Formula & Space group & Method & Hole eff. mass [m_0] \\
\hline
Zn$_{4}$Fe$_{2}$O$_{9}$ & P$\bar{3}$c1 & ML-r²SCAN+U & 2.60 \\
K2Li2ThSe4 & C2/m & ML-r²SCAN+rVV10 & 1.50 \\
Cs$_{4}$RbBr$_{5}$ & R3 & ML-r²SCAN+rVV10 & 6.9 \\
La$_{2}$Po$_{2}$O$_{7}$ & Fd$\bar{3}$m & ML-r2SCAN meta-GGA & 1.03 \\
K$_{2}$Mn$_{3}$Se$_{4}$ & Fmmm & ML-r2SCAN meta-GGA & 2.47 \\
Ti$_{2}$RhIrSb$_{2}$ & Pm & ML-r2SCAN meta-GGA & 0.99 \\
AlF$_{2}$Cl & Amm2 & ML-r²SCAN+rVV10 & 2.02 \\
Mn$_{2}$V$_{3}$W(PO$_{4}$)$_{6}$ & P1 & ML-r²SCAN+U & 23.2 \\